formula & symmetry & functional & formation energy per atom [eV per atom] \\
\hline
SbON & I2_12_12_1 & ML-HSE & -0.23 \\